formula & theory & remark & Schottky barrier height for electrons [eV] \\
\hline
monolayer BiOCl on Pt(100) & ML-r²SCAN+rVV10 with HSE06 band edges & this method failed a lab check & 0.16 \\
monolayer MoSe₂ on a Rh (111) electrode & ML-r²SCAN+rVV10 with HSE06 band edges & this method failed a lab check & 0.92 \\
monolayer WSSe (Se side down) on a NiAl (110) electrode & ML-r²SCAN+rVV10 with HSE06 band edges & this method failed a lab check & 1.08 \\
monolayer WS₂ on a WSi₂ (110) electrode & ML-r²SCAN+rVV10 with HSE06 band edges & this method failed a lab check & 0.52 \\
monolayer PtTe₂ on an AuIn₂ (111) electrode & ML-r²SCAN+rVV10 with HSE06 band edges & this method failed a lab check & 0.70 \\
monolayer arsenene on a VTe₂ electrode & ML-r²SCAN+rVV10 with HSE06 band edges & this method failed a lab check & 1.19 \\
monolayer WSSe (Se side down) on a PdBi₂ electrode & ML-r²SCAN+rVV10 with HSE06 band edges & this method failed a lab check & 0.66 \\
monolayer SnS₂ on a Pt (100) electrode & ML-r²SCAN+rVV10 with HSE06 band edges & this method failed a lab check & 0.40 \\